| Crystal | Space group | Method | Estimated smallest direct gap including spin–orbit coupling (SOC) [eV] |
|---|---|---|---|
| LiZnPO4 (lithium zinc phosphate) | P-421m | ML-r²SCAN+rVV10 | 4.91 |